At the ML-r²SCAN level, HfO5Te in Cc, monoclinic shows a formation energy from the elements of -2.08 eV/atom.
At the ML-r²SCAN level, Nb6Ta7La4AsO40 in R32, rhombohedral shows a hole effective mass of 6.2 mₑ.
According to ML-r²SCAN on a learned potential's paths, Cu migration by the interstitial mechanism in Cu2MgPtS4 in Pmn21 (charge: 1, path: the easiest) has a migration energy of 0.21 eV.
At the ML-r²SCAN+rVV10 level, an In(101)/anti-anatase-structured Mo2N(101) stack (remark: this method failed a lab check) shows a separation work of 2.10 J m-2.